# Estimates from a network trained on simulations for possibly hypothetical materials (not calculations)

[ML-r2SCAN+rVV10] monoclinic Ga2O3(100)/BiOI(001) junction (remark: this method failed a lab check): work of separation = 0.28 J/m²
[ML-r2SCAN+rVV10] ZrS2(0001)/Au(111) junction (remark: this method failed a lab check): work of separation = 0.74 J/m²